Estimated by a model fitted to DFT

rhombohedral lanthanum aluminate (10-14) on a rhombohedral zinc hexafluorostannate (01-12) substrate
functional: surrogate r2SCAN+rVV10
work of interfacial separation: 1.43 J/m²

face-centered cubic palladium (111) on an orthorhombic IrGe (011) substrate
functional: surrogate r2SCAN+rVV10
work of interfacial separation: 3.29 J/m²